formula, symmetry, case, method, remark, result
BaMoCoP₂, I4̄m2, -, ML-DFT (r2SCAN), -, plasma frequency 2.47 eV
Co(0001) on CaCO3(10−14) (calcite structure), -, -, ML-r2SCAN+rVV10 with HSE06 band edges, -, electron barrier 3.64 eV
GaPSb (Sb fraction 0.625)/AlAsP (P fraction 0.5625) interface on a (110) GaAs substrate, -, -, ML-HSE06 + spin-orbit coupling, this method failed a lab check, hole barrier from the first layer into the second 1.45 eV
Cu₂ZnSiTe₄, I4̄2m, N on the Te site (N_{Te}), ML-hybrid DFT (HSE06), further charges may be stable, transition level above valence band (0/-1) 0.03 eV
Be₄SiAsN₃, R3m, -, ML-DFT (r2SCAN), -, electronic permittivity 6.00
OsMn₄Ge, F4̄3m, -, ML-DFT (r2SCAN), -, bulk modulus 124 GPa
"La₂O₂Te(103) (I4/mmm) covered by Ti₂GaN(0001) (P6₃/mmc), fit 3", -, -, ML-r2SCAN+rVV10, this method failed a lab check, work of separation 1.92 J/m²
Y₂SbGe₃, Cmmm, -, ML-DFT (r2SCAN), -, plasma frequency 5.56 eV
Zn(0001)/TiSi-terminated Ti₅Si₃(0001), -, -, ML-r2SCAN+rVV10, this method failed a lab check, work of separation 2.27 J/m²
TiRhPtZn, F4̄3m, -, ML-DFT (r2SCAN), -, estimated band gap 0.00 eV
spinel Li₂NiMn₃O₈(100) slab, -, -, ML-DFT (r2SCAN), -, ionization energy 5.40 eV
CrMg2InSe4, Cm, at 300 K, ML-r2SCAN+rVV10, -, isotopically pure lattice thermal conductivity 1.76 W/(m K)
K₃BaPt₈, R3m, "neutral Ba vacancy defect (Vac_{Ba}), barium chemical potential at its upper limit", ML-DFT (r2SCAN), -, formation energy 3.62 eV
TlScHf₂S₆, P3̄1m, -, ML-DFT (r2SCAN), -, electronic permittivity by r2SCAN 6.44
C13H9IN2O6, P-1, -, ML-hybrid DFT (HSE06), -, estimated band gap 3.05 eV
In0.5Ga0.5As0.9375Sb0.0625/Y0.375Sn0.625 on In0.75Al0.25As(001), -, -, ML-HSE06 + spin-orbit coupling, this method failed a lab check, hole barrier from the first layer into the second -0.01 eV
Hg₂ZnBeTe₄(110) slab, I4̄2m, -, ML-DFT (r2SCAN), -, ionization energy 5.35 eV
Ca₂Co₃PdAs₄, P4̄m2, -, ML-DFT (r2SCAN), -, plasma frequency 3.18 eV
Si3N4, Cm, (010) surface, ML-DFT (r2SCAN), -, surface energy 2.64 J/m2
Zr₅OsIr₂, Amm2, -, ML-DFT (r2SCAN), without LO-TO splitting, highest zone-center phonon frequency 233 cm-1
AlGaAs (Al fraction 0.75)/In₀.₆₈₇₅Ga₀.₃₁₂₅As₀.₂₅P₀.₇₅ interface on a (001) GaAs substrate, -, -, ML-HSE06 + spin-orbit coupling, this method failed a lab check, hole barrier from the first layer into the second -0.20 eV
ClS₂, Pnma, -, ML-DFT (r2SCAN), -, mean electron effective mass 1.44 m_e
"non-crystalline Hf–Si–O (23.3 at.% Hf, 10 at.% Si and 66.7 at.% O)", -, -, ML-r2SCAN+rVV10, a learned potential made the glass, formation energy -3.47 eV/atom
Rb₃La₂PSe₆, C2/m, -, ML-r2SCAN+rVV10, -, mean electron effective mass 1.63 m_e
K₂U₂O₇(011) slab, P2₁/c, from the bulk band edges, ML-DFT (r2SCAN), -, ionization energy 4.92 eV
SiGe (Ge fraction 0.1875)/SiGe (Ge fraction 0.5625) interface on a (001) Si₀.₉₃₇₅Ge₀.₀₆₂₅ substrate, -, -, ML-HSE06 + spin-orbit coupling, this method failed a lab check, electron barrier from the first layer into the second 0.15 eV
In0.4375Ga0.5625As/In0.4375Al0.5625Sb on In0.3125Ga0.6875Sb(001), -, -, ML-HSE06 + spin-orbit coupling, this method failed a lab check, hole barrier from the first layer into the second -0.06 eV
Ba0.5Sr0.5HfO3/LaLuO3 on K0.5Na0.5NbO3(001), -, -, an ML model of a dielectric-dependent hybrid + spin-orbit coupling, this method failed a lab check, hole barrier from the first layer into the second -0.88 eV
ordered Mg₁.₅Hg₁.₅AlGaP₄, P1, -, ML-DFT (r2SCAN), -, electronic permittivity 8.9
Immm Ti3B4(001) on P-4m2 InGaSb2(100) [zincblende (110)], -, -, ML-r2SCAN+rVV10 with HSE06 band edges, this method failed a lab check, electron barrier -0.03 eV
WNi3, P-6m2, -, ML-DFT (r2SCAN), -, phonon-limited resistivity at 300 K 18.3 μΩ cm
non-crystalline InTeSe (atomic ratio In:Te:Se = 8:40:52), -, -, ML-r2SCAN with HSE06's shift, a learned potential made the glass; this method failed a lab check, estimated Tauc gap 0.75 eV